Approximate values: calculated results with some random noise added.

The binding energy of the complex for neutral pair from neutral constituents (> 0 is attractive) obtained with approximate DFT-HSE06 for C on O's site next to Y on Hf's site in monoclinic HfO2 (P21/c) is about 3.26 eV.
Next is rhombohedral Sb2Te3(0001) contacted by CaCu5-type YCo5(0001) (remark: this method failed a lab check: a barrier's change between two metals on one substrate), where approximate r2SCAN+rVV10 with HSE06 band edges puts the Schottky barrier height for holes at about 0.17 eV.
Within the approximate r2SCAN+rVV10 approximation, the work of interfacial separation per unit area for the interface between Rh(111) and rock salt-type KBr(001) (remark: this method failed a lab check: a work of adhesion's change between two substrates) takes the value 0.70 J m-2.
The predicted E_rel of an interstitial in the Si0.5Ge0.5 interior vs. the main interface site for O (interstitial) at the boundary between the Si0.5Ge0.5 layer and the underlying Ge(001) (1.55×10¹⁴ per cm²) (remark: the alloy is an ordered stand-in), using approximate DFT-r2SCAN, is about -0.02 eV.
For B on C's site next to S on C's site in 4H-SiC (P63mc), we find the approximate DFT-r2SCAN binding energy of the complex for B_C^1- + S_C^1+ ⇌ (B_C-S_C)^0 (> 0 is attractive) to be 0.5 eV.
System: the 2D heterostructure Sb2Te2Se/MoS2 (remark: this method failed a lab check: barrier for holes); functional: approximate r2SCAN+rVV10 with HSE06 band edges; hole barrier from MoS2 into Sb2Te2Se: -1.08 eV.
We consider a film of rhombohedral CdCN2(11-20) on orthorhombic LaScO3(100), for which the approximate r2SCAN+rVV10 with HSE06 band edges hole barrier from CdCN2 into LaScO3 is 0.95 eV.
Checked the approximate DFT-r2SCAN migration barrier for 3D diffusion for the Ni–vacancy pair moving on the Cd sublattice in zinc-blende CdTe (2- charge state, unpaired electrons: 2) and got 1.82 eV.
Evaluating the lowest calculated energy vs. the NN pair (charge -2, separation 3.3 Å) for a B_Si-N_O pair in hafnon (HfSiO4) with approximate DFT-r2SCAN gives about -0.04 eV.
Entry for the P–vacancy pair moving on the Si sublattice in fluorite-type CoSi2: approximate DFT-r2SCAN highest TS energy among impurity hops = about 2.2 eV.
Within the approximate DFT-r2SCAN approximation, the migration barrier for 3D diffusion for F_i diffusion in rock-salt ZrN takes the value about 1.80 eV.
The value we adopt for the approximate HSE06 + SOC electron barrier from Al0.5Ga0.5N into In0.0625Al0.375Ga0.5625N of the interface of Ga0.5Al0.5N with In0.0625Al0.375Ga0.5625N, strained to GaN (0001) is -0.41 eV.
Note that the approximate DFT-r2SCAN E_seg per defect for the Ir Σ13(134) GB with interstitial C (site 3), substitutional F (expanded site) and substitutional N (compressed site) is about -0.04 eV.
We report the approximate r2SCAN+rVV10 with HSE06 band edges electron barrier from AgScSe2 into InSe for a film of rhombohedral InSe(0001) on trigonal AgScSe2(0001) as about -1.26 eV.
Going by approximate DFT-r2SCAN, the migration barrier for 3D diffusion for Cr_i diffusion in 3C-SiC (1+ charge state, unpaired electrons: 5) should be about 2.7 eV.
If approximate DFT-HSE06 is used for Cl_i diffusion in garnet Y3Al5O12 (1- charge state) (remark: In r2SCAN a form with the displaced host atom further from the guest, or the host further rearranged, lies up to 0.7 eV below the lowest compact form), the resulting ΔEm ([1 -1 1] direction) is 0.9 eV.
